Surrogate-model predictions

crystal; system; theory; remark; result
corundum (Al2O3); Cl_i defect next to B on the Al sublattice; ML-predicted HSE06; shallow levels aren't counted; +1/0 level relative to the VBM 3.31 eV
rutile SnO2; complex of Li occupying one Sn site and one N atom in place of a host O atom at nearest-neighbour separation; estimated HSE06; shallow levels aren't counted; transition level above valence band (-1/-3) 2.4 eV
cubic Sc2O3; nearest-neighbor pair of an Y_Sc substitution and Na in place of one Sc atom; ML-HSE06; shallow levels aren't counted; 0/-2 ionization level above the VBM 1.15 eV
hexagonal La2O3; complex of a C_La substitution and a vacant O site; ML-predicted HSE06; shallow levels aren't counted; -1/-2 level, VBM-referenced 3.81 eV